Crystal; Functional; Interfacial energy per unit area (γ_int) [J/m²]
AlSb (110) with a Pt₃Zn overlayer; ML-r²SCAN; -1.0
InAlAs₂ (001) with a Mg overlayer; ML-r²SCAN; -0.2